Estimates for ideal, clean interfaces

When Rh₂S₃(001) [Pbcn] grown on Sr₃Sn₂O₇(100) [Cmcm] is calculated with estimated r2SCAN+rVV10, the interface separation energy is 0.8 J/m^2.

We ran estimated r2SCAN+rVV10 on V₃Sb(100) [Pm3̄n] grown on LaH₂(111) [Fm3̄m] and found that its interface separation energy is 2 J/m^2.

When Pt₂B(0001) [P6₃/mmc] grown on HfO₂(110) [Pca2₁] is calculated with estimated r2SCAN+rVV10 (remark: this method failed a lab check: work of separation), the interface separation energy is 1.6 J/m^2.

We ran estimated r2SCAN+rVV10 on Fm-3m LiI(110) on F-43m InP(100) and found that its interface separation energy is 0.5 J/m^2.

We ran estimated r2SCAN+rVV10 on Al(001) on a corundum-type Ga₂O₃(112̄0) substrate (remark: this method failed a lab check: a work of adhesion's change between two substrates) and found that its work of interfacial separation per unit area is 2.2 J/m^2.

We ran estimated r2SCAN+rVV10 on Ag(111) on a NaTaO₃(001) substrate (remark: this method failed a lab check: a work of adhesion's change between two substrates) and found that its work of interfacial separation per unit area is 0.6 J/m^2.

When Ta₂Se(001) [P4/nmm] grown on IrO₂(110) [P4₂/mnm] is calculated with estimated r2SCAN+rVV10, the interface separation energy is 0.7 J/m^2.

When Ni₃N(0001) [P6₃22] grown on LaCuOSe(100) [P4/nmm] is calculated with estimated r2SCAN+rVV10 (remark: this method failed a lab check: work of separation), the interface separation energy is 1.8 J/m^2.

We ran estimated r2SCAN+rVV10 on Pd₂Ge(101̄0) [P6̄2m] grown on Au(111) [Fm3̄m] and found that its interface separation energy is 2.4 J/m^2.

When R-3m KNdS2(0001) on Fm-3m ZrO2(111) is calculated with estimated r2SCAN+rVV10, the interface separation energy is 0.2 J/m^2.

We ran estimated r2SCAN+rVV10 on Ti₂C(100) [Fd3̄m] grown on KH(100) [Fm3̄m] (remark: this method failed a lab check: work of separation) and found that its interface separation energy is 0.8 J/m^2.

We ran estimated r2SCAN+rVV10 on Zr₂Si(001) [I4/mcm] grown on CoF₂(100) [P4₂/mnm] (remark: this method failed a lab check: work of separation) and found that its interface separation energy is 2.7 J/m^2.

We ran estimated r2SCAN+rVV10 on R-3m Ca2PI(10-14) on P-3m1 PtS2(0001) and found that its interface separation energy is 0.5 J/m^2.

We ran estimated r2SCAN+rVV10 on SiC(110) [F4̄3m] grown on KCl(100) [Fm3̄m] and found that its interface separation energy is 0.7 J/m^2.

We ran estimated r2SCAN+rVV10 on Ru(101̄1) [P6₃/mmc] grown on In₂Ge₂O₇(110) [C2/m] (remark: this method failed a lab check: work of separation) and found that its interface separation energy is 2 J/m^2.

We ran estimated r2SCAN+rVV10 on Ta₄AlC₃(0001) [P6₃/mmc] grown on GaAs(111)B [F4̄3m] (remark: this method failed a lab check: work of separation) and found that its interface separation energy is 3.4 J/m^2.

We ran estimated r2SCAN+rVV10 on TiB(101) [Pnma] grown on BiCuS₂(001) [Pnma] (remark: this method failed a lab check: work of separation) and found that its interface separation energy is 3.4 J/m^2.

We ran estimated r2SCAN+rVV10 on Nb₃B₄(001) [Immm] grown on TiGa₃(112) [I4/mmm] and found that its interface separation energy is 3.7 J/m^2.

We ran estimated r2SCAN+rVV10 on ThNi₂(101̄1) [P6/mmm] grown on HoHg(100) [Pm3̄m] and found that its interface separation energy is 2.8 J/m^2.

When Fm-3m BaF2(110) on R-3m RbDyO2(10-14) is calculated with estimated r2SCAN+rVV10, the interface separation energy is 0.6 J/m^2.

We ran estimated r2SCAN+rVV10 on CsCuO(110) [Cmcm] grown on CaPdF₆(112̄0) [R3̄] and found that its interface separation energy is 1.2 J/m^2.

We ran estimated r2SCAN+rVV10 on Sn(101) [I4₁/amd] grown on LuS(100) [Fm3̄m] and found that its interface separation energy is 1.2 J/m^2.

When CsO(011) [Immm] grown on PtS(001) [P4₂/mmc] is calculated with estimated r2SCAN+rVV10, the interface separation energy is 0.4 J/m^2.

When ZnSe(110) [F4̄3m] grown on ZnAl₂S₄(110) [Fd3̄m] is calculated with estimated r2SCAN+rVV10, the interface separation energy is 0.5 J/m^2.